These calculated values have been blurred a little, so none is exact

zinc-blende ZnTe, Si atom at an interstitial site, q = 0 by approximate HSE06 -> migration barrier (in all three dimensions) 0.12 eV